Surrogate-model predictions for known or invented materials (not calculations).

At the ML-r2SCAN meta-GGA level, Cd2ZrO4 (Cmc21, no. 36) (300 K) shows an isotopically pure lattice thermal conductivity of 2.9 W/(m K).

At the ML-r2SCAN meta-GGA level, C7H4N3OTl (P-1, no. 2) shows a mean lattice thermal conductivity with one isotope of each element at 300 K by the Boltzmann equation in r2SCAN of 0.9 W/(m K).

At the ML-r2SCAN meta-GGA level, Sr7Zr(BO3)6 (R-3) (at 300 K) shows an isotopically pure lattice thermal conductivity of 1.1 W/(m K).

At the ML-r²SCAN+rVV10 level, BaCaZnTe3 (Cmcm, no. 63) shows a mean lattice thermal conductivity with one isotope of each element at 300 K by the Boltzmann equation in r2SCAN of 1.3 W/(m K).

At the ML-r²SCAN+rVV10 level, Cs2PdCl2Br4 (I4/mmm, no. 139) (300 K) shows an isotopically pure lattice thermal conductivity of 0.5 W/(m K).

At the ML-r2SCAN meta-GGA level, PbVO2(PO4) (P21/c) (at 300 K) shows an isotopically pure lattice thermal conductivity of 1.5 W/(m K).

At the ML-r2SCAN meta-GGA level, AgCdTbTe3 (C2/m) (temperature: 300) shows a mean lattice thermal conductivity with one isotope of each element at 300 K by the Boltzmann equation in r2SCAN of 0.7 W/(m K).

At the ML-r2SCAN meta-GGA level, NiSeO4 (Pnma, no. 62) (300 K) shows an isotopically pure lattice thermal conductivity of 4 W/(m K).

At the ML-r²SCAN+rVV10 level, AlAg8As3Se10 (Pmn21, no. 31) (300 K) shows an isotopically pure lattice thermal conductivity of 0.27 W/(m K).

At the ML-r²SCAN+rVV10 level, Cu4TiTe4 (I-42m, no. 121) (temperature: 300) shows a mean lattice thermal conductivity with one isotope of each element at 300 K by the Boltzmann equation in r2SCAN of 4 W/(m K).

According to ML-r2SCAN meta-GGA, triclinic RbNbO3 (300 K) has an isotopically pure lattice thermal conductivity of 1.1 W/(m K).

According to ML-r2SCAN meta-GGA, MgSrSiO4 (Pnma) (temperature: 300) has a mean lattice thermal conductivity with one isotope of each element at 300 K by the Boltzmann equation in r2SCAN of 4 W/(m K).

According to ML-r2SCAN meta-GGA, ordered In0.25Ga1.75O3 (P-1, no. 2) (300 K) has an isotopically pure lattice thermal conductivity of 11 W/(m K).

According to ML-r2SCAN meta-GGA, LiAc2VO6 (C2, no. 5) (temperature: 300) has a mean lattice thermal conductivity with one isotope of each element at 300 K by the Boltzmann equation in r2SCAN of 3 W/(m K).

At the ML-r²SCAN+rVV10 level, Hg2Sn2SbP3 (C2, no. 5) shows a mean lattice thermal conductivity with one isotope of each element at 300 K by the Boltzmann equation in r2SCAN of 1.3 W/(m K).

According to ML-r²SCAN+rVV10, In4GeSe4 (Pa-3) has a mean lattice thermal conductivity with one isotope of each element at 300 K by the Boltzmann equation in r2SCAN of 3.1 W/(m K).

At the ML-r2SCAN meta-GGA level, LuHf2ON3 (Cmcm, no. 63) (300 K) shows an isotopically pure lattice thermal conductivity of 13 W/(m K).

According to ML-r2SCAN meta-GGA, SrCd2Sb2 (Pnma, no. 62) (temperature: 300) has a mean lattice thermal conductivity with one isotope of each element at 300 K by the Boltzmann equation in r2SCAN of 0.6 W/(m K).

According to ML-r²SCAN+rVV10, ordered K1.5Na1.5Bi (P4/nmm, no. 129) (300 K) has an isotopically pure lattice thermal conductivity of 0.6 W/(m K).

According to ML-r²SCAN+rVV10, K3La2YSe6 (C2/m, no. 12) has a mean lattice thermal conductivity with one isotope of each element at 300 K by the Boltzmann equation in r2SCAN of 2.8 W/(m K).

According to ML-r2SCAN meta-GGA, Si3Pb2O10 (Ia-3, no. 206) (300 K) has an isotopically pure lattice thermal conductivity of 2.7 W/(m K).

According to ML-r2SCAN meta-GGA, MgTiFeBiO6 (P-1, no. 2) (temperature: 300) has a mean lattice thermal conductivity with one isotope of each element at 300 K by the Boltzmann equation in r2SCAN of 3.1 W/(m K).

At the ML-r2SCAN meta-GGA level, NaInGeO4 (Pnma, no. 62) (300 K) shows an isotopically pure lattice thermal conductivity of 6 W/(m K).

According to ML-r2SCAN meta-GGA, K2Ba2HfS5 (Fddd) (at 300 K) has an isotopically pure lattice thermal conductivity of 1.2 W/(m K).

According to ML-r2SCAN meta-GGA, Ho(SO4)(OH) (P21/c, no. 14) (temperature: 300) has a mean lattice thermal conductivity with one isotope of each element at 300 K by the Boltzmann equation in r2SCAN of 2.7 W/(m K).

At the ML-r2SCAN meta-GGA level, In2GaBS6 (C2/m, no. 12) (300 K) shows an isotopically pure lattice thermal conductivity of 2.0 W/(m K).

According to ML-r2SCAN meta-GGA, La2MnZnAs2O2 (P-4m2, no. 115) (300 K) has an isotopically pure lattice thermal conductivity of 8 W/(m K).

According to ML-r2SCAN meta-GGA, Ce3FeAlS7 (P63, no. 173) (300 K) has an isotopically pure lattice thermal conductivity of 0.9 W/(m K).

According to ML-r²SCAN+rVV10, MgGeTe3 (R-3) (at 300 K) has an isotopically pure lattice thermal conductivity of 2.2 W/(m K).

According to ML-r²SCAN+U, MgPuO4 (P21/c, no. 14) (300 K) has an isotopically pure lattice thermal conductivity of 7 W/(m K).

At the ML-r2SCAN meta-GGA level, Tb2ZrTc2PbO11 (Cc) (temperature: 300) shows a mean lattice thermal conductivity with one isotope of each element at 300 K by the Boltzmann equation in r2SCAN of 1.8 W/(m K).

At the ML-r2SCAN meta-GGA level, Zn2(PO4)(OH) (Pnma, no. 62) (300 K) shows an isotopically pure lattice thermal conductivity of 2.3 W/(m K).